Estimated by a model fitted to DFT

{"compound": "ZnTe", "space_group": "F-43m", "system": "Sn migration by the interstitial mechanism, zinc-blende, charge +2", "method": "ML-r2SCAN", "migration barrier [eV]": 1.05}
{"compound": "Si (silicon)", "system": "diffusion of interstitial Pd, q=+1", "method": "ML-HSE06", "migration barrier [eV]": 0.29}
{"compound": "Si3N4", "space_group": "P63/m", "system": "Te migration by the interstitial mechanism, β-phase, charge 0", "method": "surrogate HSE06", "migration barrier [eV]": 0.22}
{"compound": "SiC", "space_group": "F-43m", "system": "Cr migration by the vacancy mechanism, 3C, on C's site, paired with a vacancy of C, charge +3", "method": "estimated r2SCAN", "migration barrier [eV]": 5.89}